ML-r2SCAN meta-GGA predicts that Cu2FeSiSe4 (I-42m) (at 300 kelvin) has a lattice thermal conductivity κ_l in the c direction of 5.7 W/(m·K). ML-r2SCAN+rVV10 predicts that TlAlS3 (Cmc21) (at 300 kelvin) has a lattice thermal conductivity κ_l in the c direction of 1.50 W/(m·K). ML-r2SCAN+U gives Ga3B7O14 (Cc) (at 300 K) a lattice thermal conductivity κ_l in the c direction of 6.4 W/(m·K). ML-r2SCAN+rVV10 gives K2LiAgTe2 (P1) (at 300 kelvin) a lattice thermal conductivity κ_l in the c direction of 0.61 W/(m·K). ML-r2SCAN meta-GGA predicts that Cu2Rh6O5(BO3)4 (P4mm) (at 300 kelvin) has a lattice thermal conductivity κ_l in the c direction of 9.2 W/(m·K). ML-r2SCAN meta-GGA predicts that SrLiScSe3 (P-1) (at 300 kelvin) has a lattice thermal conductivity κ_l in the c direction of 1.74 W/(m·K). ML-r2SCAN meta-GGA predicts that Ga(OH)3 (P212121) (at 300 kelvin) has a lattice thermal conductivity κ_l in the c direction of 7.0 W/(m·K). ML-r2SCAN+rVV10 gives P2OS2 (P1) (at 300 kelvin) a lattice thermal conductivity κ_l in the c direction of 1.86 W/(m·K). ML-r2SCAN+rVV10 gives BaSiS3 (C2/c) (at 300 K) a lattice thermal conductivity κ_l in the c direction of 1.51 W/(m·K). ML-r2SCAN meta-GGA predicts that RhSnTe (P21/c) (at 300 kelvin) has a lattice thermal conductivity κ_l in the c direction of 12.2 W/(m·K). ML-r2SCAN meta-GGA gives RbTh2Sb3 (P-3m1) (at 300 K) a lattice thermal conductivity κ_l in the c direction of 1.88 W/(m·K). ML-r2SCAN meta-GGA predicts that NaCaGaN2 (Imm2) (at 300 kelvin) has a lattice thermal conductivity κ_l in the c direction of 8.5 W/(m·K).